Formula & Theory & Remark & Result \\
\hline
In$_{x}$Al$_{1-x}$P (x = 0.75)–In$_{0.8125}$Al$_{0.1875}$As$_{0.3125}$P$_{0.6875}$ heterointerface, (110) orientation, at the in-plane lattice constant of InP & ML-HSE06+SOC & this method failed a lab check & E$_{v}$(In$_{0.75}$Al$_{0.25}$P) - E$_{v}$(In$_{0.8125}$Al$_{0.1875}$As$_{0.3125}$P$_{0.6875}$) -0.13 eV \\
GaAs0.3125Sb0.6875/In0.25Al0.75As0.875P0.125 on GaAs(001) & ML-HSE06+SOC & this method failed a lab check & E$_{v}$(GaAs$_{0.3125}$Sb$_{0.6875}$) - E$_{v}$(In$_{0.25}$Al$_{0.75}$As$_{0.875}$P$_{0.125}$) 1.27 eV \\
ZnS$_{1-x}$Se$_{x}$ (x = 0.6875)–Si$_{1-x}$Ge$_{x}$ (x = 0.5) heterointerface, (001) orientation, at the in-plane lattice constant of GaAs & ML-HSE06+SOC & this method failed a lab check & E$_{v}$(ZnS$_{0.3125}$Se$_{0.6875}$) - E$_{v}$(Si$_{0.5}$Ge$_{0.5}$) -1.24 eV \\
In$_{0.125}$Ga$_{0.875}$As$_{0.25}$P$_{0.75}$–AlAs$_{1-x}$P$_{x}$ (x = 0.875) heterointerface, (001) orientation, at the in-plane lattice constant of GaAs & ML-HSE06+SOC & this method failed a lab check & E$_{v}$(In$_{0.125}$Ga$_{0.875}$As$_{0.25}$P$_{0.75}$) - E$_{v}$(AlAs$_{0.125}$P$_{0.875}$) 0.60 eV \\
Si0.3125Ge0.6875/ZnSe on GaSb(001) & ML-HSE06+SOC & this method failed a lab check & E$_{v}$(Si$_{0.3125}$Ge$_{0.6875}$) - E$_{v}$(ZnSe) 1.15 eV \\
gallium arsenide–In$_{0.125}$Al$_{0.125}$Ga$_{0.75}$As heterointerface, (001) orientation, at the in-plane lattice constant of GaAs & ML-HSE06+SOC & this method failed a lab check & E$_{v}$(GaAs) - E$_{v}$(In$_{0.125}$Al$_{0.125}$Ga$_{0.75}$As) 0.01 eV \\
Al0.125Ga0.875As/In0.375Al0.5Ga0.125P on GaAs(001) & ML-HSE06+SOC & this method failed a lab check & E$_{v}$(Al$_{0.125}$Ga$_{0.875}$As) - E$_{v}$(In$_{0.375}$Al$_{0.5}$Ga$_{0.125}$P) 0.67 eV \\
CdS$_{1-x}$Te$_{x}$ (x = 0.1875)–germanium heterointerface, (001) orientation, at the in-plane lattice constant of Al$_{0.5}$Ga$_{0.5}$As$_{0.25}$Sb$_{0.75}$ & ML-HSE06+SOC & this method failed a lab check & E$_{v}$(CdS$_{0.8125}$Te$_{0.1875}$) - E$_{v}$(Ge) -1.47 eV \\
GaSb/In0.3125Ga0.6875As0.5625Sb0.4375 on InP(110) & ML-HSE06+SOC & this method failed a lab check & E$_{v}$(GaSb) - E$_{v}$(In$_{0.3125}$Ga$_{0.6875}$As$_{0.5625}$Sb$_{0.4375}$) 0.41 eV \\
Ge/Si0.875Ge0.125 on Si0.75Ge0.25(001) & ML-HSE06+SOC & this method failed a lab check & E$_{v}$(Ge) - E$_{v}$(Si$_{0.875}$Ge$_{0.125}$) 0.87 eV \\
MgS$_{1-x}$Se$_{x}$ (x = 0.6875)–In$_{x}$Al$_{1-x}$As (x = 0.625) heterointerface, (001) orientation, at the in-plane lattice constant of GaSb & ML-HSE06+SOC & this method failed a lab check & E$_{v}$(MgS$_{0.3125}$Se$_{0.6875}$) - E$_{v}$(In$_{0.625}$Al$_{0.375}$As) -1.69 eV \\
GaAs$_{1-x}$Sb$_{x}$ (x = 0.375)–Al$_{x}$Ga$_{1-x}$P (x = 0.125) heterointerface, (001) orientation, at the in-plane lattice constant of InAs$_{0.875}$Sb$_{0.125}$ & ML-HSE06+SOC & this method failed a lab check & E$_{v}$(GaAs$_{0.625}$Sb$_{0.375}$) - E$_{v}$(Al$_{0.125}$Ga$_{0.875}$P) 0.35 eV \\